All values below are estimates from a machine-learned model of what the named method would give, not calculations or measurements. Some random noise has been added.

The estimated r2SCAN value of the segregation energy (best interface site versus semiconductor bulk, negative values favour pile-up) for one Zr atom in an interstitial position in the interfacial region of amorphous La0.8Si0.2O1.6/Si(001) (remark: an idealized interface; a learned potential made the glass) is -0.01 eV.
This section concerns an interface holding 12.5 H atoms per square nanometre between Zn(0001) and AlF3(01-12) (rhombohedral trifluoride structure) (remark: this method failed a lab check: a work of adhesion's change between two substrates), whose work of adhesion (energy per area to part the interface into relaxed surfaces, leaving the impurity where the energy is lower) in estimated r2SCAN+rVV10 is 0.4 J/m2.
In estimated HSE06, the neutral-interstitial binding energy associated with Ge containing interstitial Ni attached to a vacancy decorated with one B on adjacent substitutional sites is 3.47 eV.
The estimated HSE06 result for the neutral-pair binding energy (positive when the pair is more stable than its separate neutral parts) of P substituting for Te and the Ag_Cd substitutional defect in adjacent positions in the zinc-blende CdTe lattice is 0.1 eV.
Within the estimated HSE06 approximation, the incremental binding energy (separate cluster and interstitial minus the combined complex, all neutral) for interstitial Ru trapped by the vacancy-dopant cluster S3V in silicon takes the value 1.31 eV.
In the estimated HSE06 description of the Be_Al substitutional defect directly beside the Ru interstitial in LaAlO3 (R-3c), the pair dissociation energy (energy needed to split the neutral pair into isolated neutral defects) is 4.05 eV.
[estimated r2SCAN] The relaxed separation energy per unit area for the Au(001)/Ga2O3(010) (β-gallia structure) interface with 0.88 ML of Cl (remark: not checked against measurements) is 0.3 J/m2.
The table lists the estimated HSE06 binding energy (cost of moving the two defects far apart, all species neutral) for the nearest-neighbour pair of substitutional Bi on the P site and substitutional Mo on the In site in zinc-blende InP as about 0.2 eV.
System: La2O3(0001) (A-type sesquioxide structure) covered first with O at 1.70 monolayer coverage and then with La(001) (remark: this method failed a lab check: a work of adhesion's change between two substrates); functional: estimated r2SCAN+rVV10; relaxed work of separation: about 1.2 J/m².
The estimated HSE06 functional places the association energy (energy released on pairing, with all species neutral) for substitutional Bi on the Ge site and C at a site normally held by Ge in adjacent positions in the SiGe, ordered as zinc blende (the real alloy is random) lattice at about 0.43 eV.
Next is a single Si atom replacing Ge at the interface of amorphous Lu0.8Nb0.2O1.7 on Ge(001) (remark: an idealized interface; a learned potential made the glass), where estimated r2SCAN puts the segregation energy per atom (most stable interface position minus a position inside the semiconductor) at -1.8 eV.
